Neural-network predictions:

Formula, Space group, Theory, Magnetization [T]
Al11Fe11Ni7O40, #3, ML-r2SCAN+U+rVV10, 0.121
Cu7O3, P2/m, ML-r²SCAN, 0.003